Surrogate-model predictions for real and hypothetical materials.

ML-HSE06 predicts that C8H14CuO12 in P21 has a predicted band-gap energy of 4.17 eV.

ML-HSE06 predicts that ScH11C8Br2Cl2 in I4/mmm has a predicted band-gap energy of 4.09 eV.